ML estimates for materials that may not exist (not calculations)

Calculations on a largely disordered Zr3Ba/amorphous ZrO2 stack, interfacial oxygen 4.5 nm⁻² with ML-r2SCAN (remark: a learned potential made the glass; this method failed a lab check) yield an EWF of 3.44 eV.
With ML-r2SCAN, we obtain for a CrPb/amorphous HfO2 stack (remark: a learned potential made the glass; this method failed a lab check) an EWF of 4.18 eV.
With ML-r2SCAN, we obtain for a HfSi3/amorphous Al2O3 stack (remark: a learned potential made the glass; this method failed a lab check) an EWF of 4.10 eV.
Calculations on a La/amorphous HfSiO4 stack, interfacial oxygen 7 nm⁻² with ML-r2SCAN (remark: a learned potential made the glass; this method failed a lab check) yield an EWF of 3.65 eV.
Calculations on a ScZr/amorphous ZrO2 stack with ML-r2SCAN (remark: a learned potential made the glass; this method failed a lab check) yield an EWF of 3.63 eV.
With ML-r2SCAN, we obtain for a Re3Zr/amorphous Al2O3 stack, interfacial oxygen 4.5 nm⁻² (remark: a learned potential made the glass; this method failed a lab check) an EWF of 4.24 eV.
With ML-r2SCAN, we obtain for largely disordered RuY on amorphous ZrO2 (remark: a learned potential made the glass; this method failed a lab check) an EWF of 3.49 eV.
With ML-r2SCAN, we obtain for a crystalline AlW/amorphous HfSiO4 stack (remark: a learned potential made the glass; this method failed a lab check) an EWF of 4.07 eV.
With ML-r2SCAN, we obtain for a crystalline Ti3ScN4/amorphous HfO2 stack, interfacial oxygen 7 nm⁻² (remark: a learned potential made the glass; this method failed a lab check) an EWF of 4.71 eV.
With ML-r2SCAN, we obtain for InOs on amorphous ZrO2 (remark: a learned potential made the glass; this method failed a lab check) an EWF of 3.99 eV.
Calculations on a CuSc/amorphous ZrO2 stack with ML-r2SCAN (remark: a learned potential made the glass; this method failed a lab check) yield an EWF of 3.60 eV.
With ML-r2SCAN, we obtain for a TcSc/amorphous SiO2 stack (remark: a learned potential made the glass; this method failed a lab check) an EWF of 3.36 eV.
With ML-r2SCAN, we obtain for crystalline PtTa on amorphous SiO2 (remark: a learned potential made the glass; this method failed a lab check) an EWF of 4.45 eV.
With ML-r2SCAN, we obtain for a Ti3Cd/amorphous SiO2 stack (remark: a learned potential made the glass; this method failed a lab check) an EWF of 3.77 eV.
Calculations on largely disordered W3Au on amorphous HfO2 with ML-r2SCAN (remark: a learned potential made the glass; this method failed a lab check) yield an EWF of 4.14 eV.
Calculations on a crystalline Tc3HfN4/amorphous HfO2 stack with ML-r2SCAN (remark: a learned potential made the glass; this method failed a lab check) yield an EWF of 3.97 eV.
With ML-r2SCAN, we obtain for a crystalline MoSb/amorphous Al2O3 stack (remark: a learned potential made the glass; this method failed a lab check) an EWF of 4.52 eV.
With ML-r2SCAN, we obtain for a crystalline ZrAlC2/amorphous ZrO2 stack, interfacial oxygen 4.5 nm⁻² (remark: a learned potential made the glass; this method failed a lab check) an EWF of 3.74 eV.
With ML-r2SCAN, we obtain for a ScZn/amorphous HfO2 stack (remark: a learned potential made the glass; this method failed a lab check) an EWF of 3.40 eV.
With ML-r2SCAN, we obtain for a WTa/amorphous Al2O3 stack (remark: a learned potential made the glass; this method failed a lab check) an EWF of 3.92 eV.
Calculations on a Mo3Ir/amorphous HfO2 stack with ML-r2SCAN (remark: a learned potential made the glass; this method failed a lab check) yield an EWF of 3.98 eV.
Calculations on an IrZn/amorphous ZrO2 stack with ML-r2SCAN (remark: a learned potential made the glass; this method failed a lab check) yield an EWF of 4.08 eV.
Calculations on largely disordered Cd3Al on amorphous Al2O3 with ML-r2SCAN (remark: a learned potential made the glass; this method failed a lab check) yield an EWF of 3.78 eV.
Calculations on a crystalline W3Mo/amorphous HfSiO4 stack with ML-r2SCAN (remark: a learned potential made the glass; this method failed a lab check) yield an EWF of 4.32 eV.